Machine-learning estimates, not calculations

crystal & theory & remark & W$_{sep}$ [J/m²] \\
\hline
Ta$_{2}$Se$_{3}$(10$\bar{1}$) on AgTcO$_{4}$(101) & ML-predicted r²SCAN+rVV10 & this method failed a lab check: work of separation & 0.64 \\
TmIn$_{3}$(110) on TbTe(100) & ML-predicted r²SCAN+rVV10 & - & 1.14 \\
K(110)–CaSnO$_{3}$(001) interface & ML-predicted r²SCAN+rVV10 & this method failed a lab check: a work of adhesion's change between two substrates & 1.11 \\
LaS(100) on ZrN(100) & ML-predicted r²SCAN+rVV10 & - & 1.04 \\
NbGe$_{2}$(0001) on YNi$_{2}$(111) & ML-predicted r²SCAN+rVV10 & - & 3.36 \\
PrCd(110) on AgCuS(110) & ML-predicted r²SCAN+rVV10 & this method failed a lab check: work of separation & 2.28 \\
Pbcn V2C(110) on P21/m ZrTe3(001) & ML-predicted r²SCAN+rVV10 & - & 2.68 \\
Ir(111) on LaGaO3(120) (orthorhombic perovskite structure) & ML-predicted r²SCAN+rVV10 & this method failed a lab check: a work of adhesion's change between two substrates & 1.57 \\